Properties predicted by machine learning for possibly hypothetical materials:

* amorphous Ge6S54Y40: ML-r²SCAN with HSE06's shift (remark: a learned potential made the glass; this method failed a lab check) predicted optical band gap (Tauc) 2.78 eV
* germanium-arsenic-antimony glass (14 at.% Ge, 72 at.% As and 14 at.% Sb): ML-r²SCAN with HSE06's shift (remark: a learned potential made the glass; this method failed a lab check) predicted optical band gap (Tauc) 0.66 eV
* amorphous P56Al23C15In6 oxide: ML-r²SCAN with HSE06's shift (remark: a learned potential made the glass; this method failed a lab check) predicted optical band gap (Tauc) 6.29 eV
* In$_{17}$Sn$_{12.3}$Ge$_{6.9}$O$_{63.8}$ glass: ML-r²SCAN with HSE06's shift (remark: a learned potential made the glass; this method failed a lab check) predicted optical band gap (Tauc) 2.34 eV
* amorphous Si61N39 oxide: ML-r²SCAN with HSE06's shift (remark: a learned potential made the glass; this method failed a lab check) predicted optical band gap (Tauc) 5.08 eV
* (Sn$_{0.74}$Hf$_{0.17}$Te$_{0.09}$)O$_{2}$ glass: ML-r²SCAN with HSE06's shift (remark: a learned potential made the glass; this method failed a lab check) predicted optical band gap (Tauc) 2.86 eV
* La-doped ZnO glass (22 cation % La): ML-r²SCAN with HSE06's shift (remark: a learned potential made the glass; this method failed a lab check) predicted optical band gap (Tauc) 2.92 eV
* amorphous Mo45Ba40Al9Zr6 oxide: ML-r²SCAN with HSE06's shift (remark: a learned potential made the glass; this method failed a lab check) predicted optical band gap (Tauc) 4.42 eV